Machine-learning estimates, not calculations

{"formula": "film of LaNi2(111) on trigonal La2O3(0001)", "xc": "ML-r²SCAN+rVV10", "remark": "this method failed a lab check: work of separation", "ideal work of separation [J/m²]": 1.29}